Machine-learning estimates, not calculations

ML-estimated HSE06 gives the vacancy-magnesium pair (V_Si–Mg_Si) in zinc-blende GeSi (an ordered alloy) (remark: shallow levels aren't counted) a trap depth Ec − Et (+/0) of 1.03 eV.
ML-HSE06 predicts that the tellurium-lutetium pair (Te_O–Lu_Hf) in monoclinic HfO2 (P2_1/c, #14) (remark: shallow levels aren't counted) has a trap depth Ec − Et (+/-) of 3.39 eV.
ML-HSE06 predicts that the tin-sulfur pair (Sn_Si–S_C) in zinc-blende CSi (remark: shallow levels aren't counted) has a trap depth Ec − Et (2+/+) of 0.05 eV.
estimated HSE06 gives the carbon-iron pair (C_i–Fe_Mo) in 2H-MoS2 (P6_3/mmc, #194) (remark: shallow levels aren't counted) a trap depth Ec − Et (+/0) of 0.69 eV.
ML-HSE06 gives the vacancy-scandium pair (V_Al–Sc_Al) in corundum (Al2O3) (remark: shallow levels aren't counted) a trap depth Ec − Et (+/0) of 7.14 eV.
ML-estimated HSE06 gives the lithium-copper pair (Li_Be–Cu_Be) in wurtzite BeO (remark: shallow levels aren't counted) a trap depth Ec − Et (-/2-) of 4.84 eV.